Values estimated by a neural network for real and hypothetical materials.

## Fr₂PdP₂ in Cmcm, no. 63, (010) slab, from the bulk band edges
ML-r2SCAN+rVV10 results
IP: 1.8 eV